Estimated by a model fitted to DFT

Q: What does estimated DFT-HSE06 give for a pair made of a tin-for-gallium substitution and the potassium interstitial in GaN?
A: The binding energy (neutral pair from neutral constituents, energy cost of separating the pair) is -0.23 eV.

Task: estimate the ML-estimated DFT-HSE06 result for a pair made of a calcium-for-zirconium substitution and a gallium-for-zirconium substitution in monoclinic ZrHfO4 (Pc, no. 7) (chemically ordered alloy).
Answer: binding energy ((Ca_Zr–Ga_Zr)× from Ca_Zr× + Ga_Zr×, energy cost of separating the pair) 0.95 eV